Machine-learning estimates, not calculations

formula; theory; remark; work of separation [J m-2]
1T-PdTe2 (0001) grown on cubic indium phosphide (111)B; ML-r²SCAN+rVV10; this method failed a lab check: work of separation; 0.65
hexagonal ZrNi3 (10-10) grown on AlB2-type yttrium disilicide (11-20); ML-r²SCAN+rVV10; -; 3.38
Fm-3m LaH2(111) on R-3m Pt3Te4(0001); ML-r²SCAN+rVV10; -; 1.95
cubic ZrRh3 (100) grown on hexagonal Pt2Si3 (10-10); ML-r²SCAN+rVV10; -; 4.32
β-ThCl4 (001) grown on tetragonal Ba3In2O6 (001); ML-r²SCAN+rVV10; -; 0.77
tetragonal bismuth oxyselenide (101) grown on orthorhombic silver thiophosphate (010); ML-r²SCAN+rVV10; -; 0.46
orthorhombic dinickel germanide (001) grown on rhombohedral zinc metatitanate (10-14); ML-r²SCAN+rVV10; this method failed a lab check: work of separation; 1.64
cubic ScPdSb (110) grown on cubic carbon (111); ML-r²SCAN+rVV10; -; 3.6
trigonal silver subfluoride (10-10) grown on tetragonal barium titanate (100); ML-r²SCAN+rVV10; this method failed a lab check: work of separation; 1.39
iridium (111)/indium oxide (11−20) (corundum type) stack; ML-r²SCAN+rVV10; this method failed a lab check: a work of adhesion's change between two substrates; 1.69
Pbcn FeAl3Si2(001) on P21/c Co2Al9(001); ML-r²SCAN+rVV10; -; 3.24
P63/mmc ZrNi3(0001) on P-4m2 InGaSb2(001) [zincblende (100)]; ML-r²SCAN+rVV10; this method failed a lab check: work of separation; 2.45